According to ML-HSE06+D3, GeS (space group Ama2) has an estimated energy band gap of 1.1 eV.
According to ML-hybrid DFT (HSE06), La4SiTe3 (space group Cmmm) has an estimated energy band gap of 0.0 eV.
According to ML-hybrid DFT (HSE06), Sc4SiSe3 (space group I4/mmm) has an estimated energy band gap of 0.0 eV.
According to ML-hybrid DFT (HSE06), Ta2Ni7Se (space group P-421m) has an estimated energy band gap of 0.0 eV.